| compound | symmetry | theory | bulk elastic modulus [GPa] |
|---|---|---|---|
| Al8FrN16Sb3Ti | P-6m2 | ML-r²SCAN | 112 |
| scandium iridium silicide ScIrSi | Pnma | ML-r2SCAN+rVV10 | 184 |